Li2CdZnGeO5 (space group P21, No. 4) | ML-HSE06 | ε_inf 3.26
ordered AgSn0.5Ge0.5Br3 (space group R3, No. 146) | ML-HSEsol | ε_inf 4.71
LiLaMgTlI7 (space group Pm, No. 6) | ML-r2SCAN | ion-clamped dielectric constant (r²SCAN) 4.21
GeMn2O4 (space group I41/a, No. 88) | ML-HSE06 | ε_inf 3.73
PdSeO6 (space group P-1, No. 2) | ML-HSE06 | ε_inf 4.59
In3AsTe6 (space group P-1, No. 2) | ML-r2SCAN | ion-clamped dielectric constant (r²SCAN) 13.1
KTaN2 (space group R-3m, No. 166) | ML-HSE06 | ε_inf 7.00
MnSnTeO6 (space group P321, No. 150) | ML-HSE06, on the structure from r2SCAN+U | ε_inf 3.81